Estimates, from a fitted model

For each compound: ML-estimated E_g [electronvolts]; ML-estimated mean atomic volume [Å³ per atom]; ML-estimated polycrystalline Young's modulus [GPa]; ML-estimated ΔH_f [eV per atom]; ML-estimated melting temperature [kelvins]
Sn0.05Pb0.95FI (P4/nmm) is 2.71 26.6 29.4 -1.48 740
Zn0.75Ga2Hg0.25S4 is 3.20 21.1 72 -0.89 1400
Rb6GaSb3 is 0.76 40.9 17.7 -0.54 890
GaS0.08N0.92 is 3.11 11.97 253 -0.73 2200
Zn0.995Al0.005S is 3.69 19.79 87 -1.06 1900
Bi4Cu2GeS10 is 0.93 22.7 53 -0.36 990
Ag3O4Sb is 1.43 14.04 51 -0.80 1100
Y0.6Cr0.4Br3 is 2.20 30.6 23.8 -1.67 880
Bi1.3Sb0.7Te2S is 0.30 30.7 48.7 -0.20 900
Ca2Ga2S3Se2 is 2.83 23.7 57 -1.56 1300
Sr2V2H2OF10 is 3.05 12.41 66 -3.17 1000
sodium tin tribromide (NaSnBr3) is 2.91 32.1 15.4 -1.21 520
In4S12Si3 is 2.99 23.2 45.9 -0.79 1200
PSe4Sm (I4_1/acd) is 1.97 26.7 43.3 -1.02 1200
Cu2Zn0.25Cd0.75SnS4 is 1.38 21.0 68 -0.54 1200
CsHf0.81W1.19O6 is 3.65 16.46 111 -2.73 1700
O5Ta3 is 0.26 12.00 247 -2.68 2400
Fe1.8Sb0.2O3 is 2.16 10.46 199 -1.68 1700
Cd2.91Zn0.09As2 is 0.27 25.3 52 -0.12 1000
Ga0.815Cu0.88Si0.0085Ge0.1615S2 is 2.20 18.88 91 -0.69 1300
MoO0.08Se1.92 is 1.48 19.89 81 -0.81 1500
La5Cu6.33S6.3Mo0.7O4 is 1.73 17.14 110 -1.90 1600
B2Na3O12Ta3 is 4.28 11.80 160 -2.81 1700
ILi3O is 4.96 15.59 69 -1.77 1100